These calculated values have been blurred a little, so none is exact

monoclinic hafnium dioxide (P2$_1$/c), pair made of a tantalum-for-hafnium substitution and a sulfur-for-oxygen substitution (TaHf–SO) / approximate HSE (remark: the host may rearrange around S_O–Ta_Hf(+7); S_O–Ta_Hf(+7) may not be converged; S_O–Ta_Hf(+5) may not be converged; the host may rearrange around S_O–Ta_Hf(+5); a level of S_O–Ta_Hf may be missing) / (7+/5+) transition level above the valence band 1.15 eV